ML estimates for materials that may not exist (not calculations)

With ML-r²SCAN+rVV10, we obtain for Ca1 P1 S1 Sc1 (R3m, no. 160) (at 300 K) an isotopically pure lattice thermal conductivity of 12.1 W/(m K).
With ML-r2SCAN, we obtain for Hf6MnGa2 (P-62m) a plasma frequency of 2.82 eV.
Calculations on an Ir (001)/WC-terminated W$_2$C (110) stack with ML-r²SCAN+rVV10 (remark: this method failed a lab check) yield a work of separation of 5.40 J/m².
Calculations on Fm$\bar{3}$m MgS (100) grown on C2/m MgV$_2$O$_6$ (10$\bar{1}$) with ML-r²SCAN+rVV10 (remark: this method failed a lab check) yield a work of separation of 0.59 J/m².